These calculated values have been blurred a little, so none is exact

A nearest-neighbor pair of a Hf vacancy and Ti in place of one Hf atom in ferroelectric orthorhombic HfO2 was studied in approximate HSE06 (remark: Ti_Hf–v_Hf can rearrange into a lower defect; v_Hf can rearrange into a lower defect), where its energy released by the reaction Ti_Hf(0) + v_Hf(-2) → Ti_Hf–v_Hf(-2) equals 0.8 eV. Within approximate HSE06, the Se_Si-O_i pair in diamond cubic Si is found to have a binding energy of the neutral pair of 0.35 eV. Within approximate HSE06, silicon at an aluminum site paired with an Y_Al substitution in α-Al2O3 is found to have a binding energy (positive if they attract) (Si_Al(-1) + Y_Al(0) → Si_Al–Y_Al(-1)) of 1.13 eV. Mg on Al's site next to a vacancy of Al in wurtzite AlN was studied in approximate HSE06 (remark: Mg_Al–v_Al can rearrange into a lower defect; v_Al can rearrange into a lower defect), where its complex binding energy for total charge -1 equals -0.04 eV. Within approximate HSE06, substitutional C on the N sublattice paired with a P atom occupying a Si site in β-Si3N4 (P63/m) is found to have a fixed-charge binding energy for C_N(-1) + P_Si(+1) → C_N–P_Si(0) of 1.33 eV. The O vacancy directly beside Al on the Zn sublattice in wurtzite ZnO (P63mc) was studied in approximate HSE06, where its binding energy of the complex formed via Al_Zn(+1) + v_O(0) → Al_Zn–v_O(+1) equals -0.99 eV. Within approximate HSE06, In on Ga's site next to P on N's site in wurtzite GaN is found to have a binding energy, neutral complex from neutral partners of -0.71 eV. Within approximate HSE06, Sr substituting for Hf in the first coordination shell of substitutional C on the O site in HfZrO4 (Pc) (an ordered alloy) (remark: C_O–Sr_Hf(+4) may not be converged; the host may rearrange around C_O(+6); C_O(+6) may not be converged) is found to have a binding energy of the +4 complex of 2.93 eV. The Ga_As-Ga_As pair in zinc-blende GaAs was studied in approximate HSE06, where its reaction energy gain for Ga_As(0) + Ga_As(0) → Ga_As–Ga_As(0) equals 0.83 eV. Mg on In's site next to Mo on In's site in bixbyite In2O3 (Ia-3) was studied in approximate HSE06, where its binding energy of the pair in charge state +2 equals 1.63 eV.